At the ML-r²SCAN+rVV10 level, GeSe monolayer contacted by RuAl(110) shows an unrelaxed W_sep of 3.11 J m⁻². At the ML-r²SCAN+rVV10 level, BiOCl monolayer contacted by In(001) shows an unrelaxed W_sep of 0.27 J m⁻².